## Fm-3m Fe3Si(100) on P4/nmm ThOTe(001)
ML-r²SCAN+rVV10 with HSE06 band edges results
remark: this method failed a lab check
Schottky barrier Φ_n: -0.19 eV

## cubic Pd (100) on a rhombohedral Bi2Te3 (0001) substrate
ML-r²SCAN+rVV10 with HSE06 band edges results
remark: this method failed a lab check
Schottky barrier Φ_n: -0.45 eV

## cubic Nb (100) on a tetragonal Cu2CdGeSe4 (001) substrate
ML-r²SCAN+rVV10 with HSE06 band edges results
remark: this method failed a lab check
Schottky barrier Φ_n: 0.43 eV

## tetragonal NbP (001) on a monoclinic B4C (010) substrate
ML-r²SCAN+rVV10 with HSE06 band edges results
remark: this method failed a lab check
Schottky barrier Φ_n: 2.37 eV

## hexagonal Hf (10-10) on a tetragonal Ba2CaWO6 (001) substrate
ML-r²SCAN+rVV10 with HSE06 band edges results
remark: this method failed a lab check
Schottky barrier Φ_n: 0.30 eV

## tetragonal IrO2 (101) on an orthorhombic BaSi2O5 (100) substrate, lattice match 2
ML-r²SCAN+rVV10 with HSE06 band edges results
remark: this method failed a lab check
Schottky barrier Φ_n: 3.95 eV

## hexagonal Nd (0001) on a cubic CaO (100) substrate, lattice match 2
ML-r²SCAN+rVV10 with HSE06 band edges results
remark: this method failed a lab check; 4f levels left out
Schottky barrier Φ_n: 1.02 eV

## cubic CuAu3 (100) on a cubic AlAs (100) substrate
ML-r²SCAN+rVV10 with HSE06 band edges results
remark: this method failed a lab check
Schottky barrier Φ_n: 1.13 eV